Machine-learning estimates, not calculations

Formula, Space group, System, Theory, Remark, Result
tetragonal SrTiO3, I4/mcm, "Zr on Sr's site next to interstitial vanadium (V, which isn't a vacancy)", ML-estimated HSE06, shallow levels aren't counted, E(4+/3+) - E_VBM 2.49 eV
indium(III) phosphide, -, In vacancy neighboring a Zr substitutional on In, estimated HSE06, shallow levels aren't counted, E(-/2-) - E_VBM 0.73 eV
4H-SiC, P63mc, Ga on C's site next to interstitial O, ML-predicted HSE06, -, pair binding energy (isolated defects minus complex) for Ga(C)⁻ + Oᵢ⁰ → (Ga(C)-Oᵢ)⁻ 0.24 eV
2H-tungsten disulphide, -, vanadium interstitial neighboring a Li substitutional on W, ML-HSE06, shallow levels aren't counted, E_CBM - E(0/-) 0.95 eV
LaAlO3, R-3c, "Pd migration by the interstitial mechanism, rhombohedral, charge +2", estimated r2SCAN, -, migration barrier 2.34 eV
wurtzite AlN, P63mc, Ca on Al's site next to Sn on Al's site, ML-HSE06, -, pair binding energy (isolated defects minus complex) for Ca(Al)⁻ + Sn(Al)⁻ → (Ca(Al)-Sn(Al))²⁻ -0.23 eV
HfO2, Pca21, As on Hf's site next to W on Hf's site, surrogate HSE06, shallow levels aren't counted, E(3-/4-) - E_VBM 5.21 eV
cubic BAs, F-43m, Cl on As's site next to Si on As's site, surrogate HSE06, shallow levels aren't counted, E_CBM - E(0/-) 0.23 eV
boron nitride, F4̄3m, Cd substitutional on B neighboring a Be substitutional on B, ML-estimated HSE06, -, pair binding energy (isolated defects minus complex) for Fermi level at the valence band maximum 1.13 eV
bixbyite indium sesquioxide, Ia3̄, Fe interstitial neighboring the F interstitial, ML-estimated HSE06, shallow levels aren't counted, E(+/0) - E_VBM 2.24 eV
anatase (titania), -, In substitutional on Ti neighboring a Br substitutional on O, ML-estimated HSE06, shallow levels aren't counted, E(4+/2+) - E_VBM 0.67 eV
silicon, -, Fe interstitial neighboring the Co interstitial, ML-HSE06, -, pair binding energy (isolated defects minus complex) for Coᵢ⁺ + Feᵢ⁺ → (Coᵢ-Feᵢ)²⁺ -0.18 eV
sinoite (disilicon dinitride oxide), -, Lu substitutional on Si neighboring a Fe substitutional on Si, ML-estimated HSE06, -, pair binding energy (isolated defects minus complex) for Fe(Si)⁻ + Lu(Si)⁻ → (Fe(Si)-Lu(Si))²⁻ -0.52 eV
baddeleyite (zirconium oxide), -, Si substitutional on Zr neighboring a Ba substitutional on Zr, surrogate HSE06, shallow levels aren't counted, E(+/0) - E_VBM 0.6 eV
zinc telluride, -, "Pᵢ migration, charge state -1", surrogate HSE06, -, migration barrier 0.75 eV
beta-silicon nitride, -, vanadium interstitial neighboring the Be interstitial, ML-estimated HSE06, -, pair binding energy (isolated defects minus complex) for Beᵢ²⁺ + vanadiumᵢ⁺ → (Beᵢ-vanadiumᵢ)³⁺ -0.83 eV